# A fitted model's guesses

Sr6Si2ON(110) (space group Fm-3m) | ML-r2SCAN+rVV10 | work function: 2.38 eV